> what's the room-temperature ML-estimated phononic thermal conductivity of LaPt0.99Pd0.01Sb?
0.79 W/(m K)
> what's the room-temperature ML-estimated phononic thermal conductivity of AsScSe4?
2.11 W/(m K)
> what's the room-temperature ML-estimated phononic thermal conductivity of Gd0.94Fe4P11.97As0.1?
6.8 W/(m K)
> what's the room-temperature ML-estimated phononic thermal conductivity of Na0.792K0.008CoSb?
2.55 W/(m K)